ML-r²SCAN gives AlHf9N12 (C2/m) a bulk modulus B of 230 GPa. ML-HSE06+D3 gives KAu2As (I-42d, no. 122) a predicted band gap of 0.90 eV. ML-r2SCAN+rVV10 predicts that K3InSb2 (P2_1/c, no. 14) has an effective mass of a hole (m*_h) of 2.46 m_e. ML-r2SCAN+rVV10 gives a-Te57As30Se13 (remark: a learned potential made the glass) an E_form of 0.10 eV per atom.